Surrogate-model predictions

## tetragonal CrO2(110) on a monoclinic As2Se3(010) substrate
ML-predicted r²SCAN+rVV10 results
remark: this method failed a lab check: work of separation
work per unit area to separate the interface into two free surfaces: 0.72 J m-2

## cubic NdCd(110) on an orthorhombic InI(001) substrate
ML-predicted r²SCAN+rVV10 results
remark: this method failed a lab check: work of separation
work per unit area to separate the interface into two free surfaces: 1.13 J m-2